Estimates for ideal, clean interfaces

| formula | theory | remark | result |
|---|---|---|---|
| Pnma SrRuO3(010) on P4/nmm PaAs2(001) | surrogate r2SCAN+rVV10 | - | work of separation per unit area 4.13 J m-2 |
| titanium monoselenide (10-10) deposited on TaIr₃(100) | surrogate r2SCAN+rVV10 | - | work of separation per unit area 3.23 J m-2 |
| silver orthosilicate (101) deposited on barium triselenide (101) | surrogate r2SCAN+rVV10 | - | work of separation per unit area 1.25 J m-2 |
| rhodium(111) deposited on molybdenum disilicide (001) | surrogate r2SCAN+rVV10 | - | work of separation per unit area 5.14 J m-2 |
| HfW₂(111) deposited on hafnium dihydride (101) | surrogate r2SCAN+rVV10 | - | work of separation per unit area 4.09 J m-2 |
| P-3m1 MgO2H2(0001) on Pnma BaCl2(001) | surrogate r2SCAN+rVV10 | - | work of separation per unit area 0.43 J m-2 |
| germanium(100) deposited on hexagonal molybdenum disulfide (0001) | surrogate r2SCAN+rVV10 | - | work of separation per unit area 0.45 J m-2 |
| LaNi₂(100) deposited on titanium silicon carbide (0001) | surrogate r2SCAN+rVV10 | - | work of separation per unit area 3.84 J m-2 |
| CuZn(110)/tantalum hemicarbide (01−11) | surrogate r2SCAN+rVV10 | this method has passed no lab check, and failed one on pairs that react | interface separation energy 3.05 J m-2 |
| Pm-3m LaPd3(111) on P63/mmc Co(10-11) | surrogate r2SCAN+rVV10 | - | work of separation per unit area 2.8 J m-2 |
| niobium phosphide (001) deposited on tin(100) | surrogate r2SCAN+rVV10 | - | work of separation per unit area 3.01 J m-2 |
| P42/mnm IrO2(101) on Immm RbO(001) | surrogate r2SCAN+rVV10 | this method failed a lab check: work of separation | work of separation per unit area 0.57 J m-2 |
| Hf(0001) on N-ended MoN(11−20) (δ-MoN structure) | surrogate r2SCAN+rVV10 | this method has passed no lab check, and failed one on pairs that react | interface separation energy 4.54 J m-2 |
| Pm-3m YbIn(100) on Fm-3m Xe(100) | surrogate r2SCAN+rVV10 | this method failed a lab check: work of separation | work of separation per unit area 0.19 J m-2 |
| holmium arsenide (100) deposited on copper indium telluride (001) | surrogate r2SCAN+rVV10 | this method failed a lab check: work of separation | work of separation per unit area 0.65 J m-2 |
| P63/mmc V2GaC(0001) on Fm-3m YB12(111) | surrogate r2SCAN+rVV10 | - | work of separation per unit area 7.67 J m-2 |
| Sr₂Ru₃O₁₀(100) deposited on LaPt₂(111) | surrogate r2SCAN+rVV10 | - | work of separation per unit area 3.75 J m-2 |
| zirconium(0001) deposited on CsAgO(110) | surrogate r2SCAN+rVV10 | this method failed a lab check: work of separation | work of separation per unit area 2.19 J m-2 |
| B₁₃C₂(0001) deposited on tungsten mononitride (0001) | surrogate r2SCAN+rVV10 | - | work of separation per unit area 6.46 J m-2 |
| tantalum nitride (10-11) [P-6m2] deposited on hexagonal cobalt(10-10) | surrogate r2SCAN+rVV10 | - | work of separation per unit area 5.05 J m-2 |
| dicobalt silicide (100) deposited on hexagonal cadmium selenide (11-20) | surrogate r2SCAN+rVV10 | this method failed a lab check: work of separation | work of separation per unit area 1.89 J m-2 |
| molybdenum diboride (10-14) deposited on lithium peroxide (10-10) | surrogate r2SCAN+rVV10 | this method failed a lab check: work of separation | work of separation per unit area 1.13 J m-2 |
| Im-3m Cr(100) on Pm-3m BaNbO3(100) | surrogate r2SCAN+rVV10 | - | work of separation per unit area 3.34 J m-2 |
| V₂GaC(10-10) deposited on chromium(110) | surrogate r2SCAN+rVV10 | - | work of separation per unit area 3.26 J m-2 |
| cobalt disilicide (111) deposited on YNiBi(100) | surrogate r2SCAN+rVV10 | this method failed a lab check: work of separation | work of separation per unit area 2.4 J m-2 |
| potassium lanthanum sulfide (0001) deposited on CaAgAs(0001) | surrogate r2SCAN+rVV10 | - | work of separation per unit area 1.01 J m-2 |
| Fm-3m CaS(100) on I-42d CuInS2(110) | surrogate r2SCAN+rVV10 | - | work of separation per unit area 0.44 J m-2 |
| zirconium ditelluride (0001) deposited on zirconium pentatelluride (010) | surrogate r2SCAN+rVV10 | - | work of separation per unit area 0.23 J m-2 |
| Ce(001) on ZnO(10−10) (wurtzite structure) | surrogate r2SCAN+rVV10 | this method failed a lab check: a work of adhesion's change between two substrates | interface separation energy 2.19 J m-2 |
| Pm-3m SrMg(100) on P63/mmc Cr2AlC(10-10) | surrogate r2SCAN+rVV10 | - | work of separation per unit area 1.9 J m-2 |
| GST(0001) deposited on rubidium selenide (111) | surrogate r2SCAN+rVV10 | - | work of separation per unit area 0.21 J m-2 |
| lead(001)/polar orthorhombic hafnia-structured hafnium oxide (210) | surrogate r2SCAN+rVV10 | this method failed a lab check: a work of adhesion's change between two substrates | interface separation energy 0.63 J m-2 |